Surrogate-model predictions

We ran estimated r2SCAN+rVV10 on a film of CsCl-type NdHg(100) on tetragonal Nb₃Si₂(111) and found that its ideal work of separation is 2.93 J/m^2.
When a film of cubic YH₂(110) on rhombohedral LaAlO₃(101̄1) is calculated with estimated r2SCAN+rVV10 (remark: this method failed a lab check: work of separation), the ideal work of separation is 1.46 J/m^2.
We ran estimated r2SCAN+rVV10 on C2/m Ni3Sn4(20-1) on Pnma MoO3(100) (remark: this method failed a lab check: work of separation) and found that its ideal work of separation is 0.8 J/m^2.
We ran estimated r2SCAN+rVV10 on a film of orthorhombic PtSi(100) on hexagonal WN(101̄2) and found that its ideal work of separation is 4.45 J/m^2.
When a film of α-Li₃N(112̄0) on tetragonal Bi₂O₂Se(101) is calculated with estimated r2SCAN+rVV10, the ideal work of separation is 1.81 J/m^2.
We ran estimated r2SCAN+rVV10 on P3121 IrGe4(0001) on Fm-3m Rb2PbCl6(111) (remark: this method failed a lab check: work of separation) and found that its ideal work of separation is 1.26 J/m^2.
When a film of tetragonal AgLaOS(001) on tetragonal SrS₂(112) is calculated with estimated r2SCAN+rVV10, the ideal work of separation is 1.06 J/m^2.
When a film of cubic ScPt(110) on cubic YNiBi(110) is calculated with estimated r2SCAN+rVV10 (remark: this method failed a lab check: work of separation), the ideal work of separation is 2.17 J/m^2.
We ran estimated r2SCAN+rVV10 on P4/nmm NdOBr(001) on I4/mmm Ca4P2O(001) and found that its ideal work of separation is 0.28 J/m^2.
We ran estimated r2SCAN+rVV10 on a film of tetragonal PaAs₂(001) on tetragonal CaHCl(001) (remark: this method failed a lab check: work of separation) and found that its ideal work of separation is 0.67 J/m^2.
When a film of fcc Pd(100) on rock-salt LiF(100) is calculated with estimated r2SCAN+rVV10 (remark: this method failed a lab check: work of separation), the ideal work of separation is 0.54 J/m^2.
We ran estimated r2SCAN+rVV10 on a film of hexagonal MoC(101̄0) on cubic LuNiSb(100) (remark: this method failed a lab check: work of separation) and found that its ideal work of separation is 3.46 J/m^2.
When a film of tetragonal PdHg(110) on orthorhombic Cs₂P₃(111) is calculated with estimated r2SCAN+rVV10 (remark: this method failed a lab check: work of separation), the ideal work of separation is 0.63 J/m^2.
When P4/mmm CuAu(001) on P63/mmc NiSb(0001) is calculated with estimated r2SCAN+rVV10, the ideal work of separation is 3.32 J/m^2.
When a film of Cu3Au-type PaIr₃(100) on cubic ZnSe(100) is calculated with estimated r2SCAN+rVV10 (remark: this method failed a lab check: work of separation), the ideal work of separation is 2.69 J/m^2.
We ran estimated r2SCAN+rVV10 on Pm-3n Nb3Sn(110) on I4/mmm La2BiO2(101) and found that its ideal work of separation is 2.42 J/m^2.